Estimated by a model fitted to DFT

According to ML-predicted HSE06, Be on Ga's site next to Ga on N's site in wurtzite GaN (remark: shallow levels aren't counted) has a +1/0 charge-state transition energy above the VBM of 2.06 eV.

According to ML-predicted HSE06, the nearest-neighbour pair of Hf substituting for Al and the Li_Al substitutional defect in α-Al2O3 (remark: shallow levels aren't counted) has a thermodynamic charge transition level (+2/+1) from the valence band of 0.26 eV.

According to surrogate r2SCAN, Br(i) with charge +3 in Ga2O3 (β-phase) has a kinetic barrier to long-range diffusion of 0.73 eV.

At the surrogate HSE06 level, N on Si's site next to Pd on Si's site in 3C-SiC (remark: shallow levels aren't counted) shows a transition level above valence band (0/-1) of 1.51 eV.